| Formula | Theory | Remark | Dielectric constant κ (static) |
|---|---|---|---|
| amorphous Ti38Mg26Sr21Hf15 oxide | ML-DFT (r2SCAN) | a learned potential made the glass | 17.1 |
| a-Ge₀.₂₉As₀.₂₉Te₀.₄₂ | ML-DFT (r2SCAN) | a learned potential made the glass | 22.5 |
| amorphous silicon yttrium calcium oxynitride (Y/(Si+Y+Ca) = 0.12, Ca/(Si+Y+Ca) = 0.05, N/(N+O) = 0.33) | ML-DFT (r2SCAN) | a learned potential made the glass | 7.5 |
| a-Ti₀.₅₇P₀.₂₇Ta₀.₁₆O₂.₂₁ | ML-DFT (r2SCAN) | a learned potential made the glass | 16.8 |
| a-Ta₀.₅₄In₀.₁₆Se₀.₃ | ML-DFT (r2SCAN) | a learned potential made the glass | 20.0 |
| amorphous La55Mg32Bi13 oxide | ML-DFT (r2SCAN) | a learned potential made the glass | 22.4 |
| a-Zn₀.₇₄Sn₀.₁₂W₀.₀₈In₀.₀₆O₁.₃₁ | ML-DFT (r2SCAN) | a learned potential made the glass | 14.8 |
| amorphous aluminum oxynitride (N/(N+O) = 0.8) | ML-DFT (r2SCAN) | a learned potential made the glass | 10.1 |
| amorphous Al41Mg36Hf23 oxide | ML-DFT (r2SCAN) | a learned potential made the glass | 11.7 |
| amorphous Sn45Mo40Ti15 oxide | ML-DFT (r2SCAN) | a learned potential made the glass | 14.3 |
| amorphous Mo93Si7 oxide | ML-DFT (r2SCAN) | a learned potential made the glass | 12.5 |
| a-Ni₀.₁₇Si₀.₈₃ (2.428 g/cc) | ML-DFT (r2SCAN) | a learned potential made the glass | 18.6 |
| a-Hf₀.₈Zn₀.₂O₁.₈ | ML-DFT (r2SCAN) | a learned potential made the glass | 18.7 |
| a-Nb₀.₃₆W₀.₃₄Ti₀.₁₉La₀.₁₁O₂.₄₆ | ML-DFT (r2SCAN) | a learned potential made the glass | 16.9 |
| amorphous silicon yttrium oxynitride (Y/(Si+Y) = 0.3, N/(N+O) = 0.05) | ML-DFT (r2SCAN) | a learned potential made the glass | 7.9 |
| amorphous W42Ca33Co25 oxide | ML-DFT (r2SCAN) | a learned potential made the glass | 11.6 |
| a-Si₀.₄₂Bi₀.₂₅B₀.₂₁P₀.₁₂O₁.₈₃ | ML-DFT (r2SCAN) | a learned potential made the glass | 7.7 |
| amorphous Ti45Y27Si15Zr13 oxide | ML-DFT (r2SCAN) | a learned potential made the glass | 20.0 |
| a-Pb₀.₆₇W₀.₃₃O₁.₆₆ | ML-DFT (r2SCAN) | a learned potential made the glass | 19.9 |
| amorphous Zr94Sc6 oxide | ML-DFT (r2SCAN) | a learned potential made the glass | 24.1 |
| a-Si₀.₁₃P₀.₃₉S₀.₄₈ | ML-DFT (r2SCAN) | a learned potential made the glass | 6.08 |
| amorphous Si52B24P20Zr4 oxide | ML-DFT (r2SCAN) | a learned potential made the glass | 4.22 |
| a-Si₀.₃₄P₀.₂₈B₀.₁₉Al₀.₁₉O₁.₉₅ | ML-DFT (r2SCAN) | a learned potential made the glass | 4.16 |
| a-Ge₀.₂₆Te₀.₃₈Se₀.₃₆ | ML-DFT (r2SCAN) | a learned potential made the glass | 15.2 |